Machine-learning estimates, not calculations

Formula	Space group	System	Functional	Remark	Result
m-hafnium(IV) oxide	-	complex formed by As substituting for O and a missing O atom	estimated HSE06	shallow levels aren't counted	transition level above valence band (+7/+5) 1.14 eV
monoclinic gallium sesquioxide	C2/m, #12	Ta–vacancy pair moving on the Ga sublattice, β-phase, charge state -3	ML-estimated r2SCAN	-	migration barrier 2.45 eV
4H-carborundum	-	complex formed by Mg substituting for Si and antisite Si on the C sublattice	ML-HSE06	-	binding energy (positive if they attract) (Mg_Si(0) + Si_C(0) → Mg_Si–Si_C(0)) 1.42 eV
theta-aluminum(III) oxide	-	complex formed by C in an interstitial position and Ni in an interstitial position	surrogate HSE06	shallow levels aren't counted	transition level above valence band (+2/+1) 2.39 eV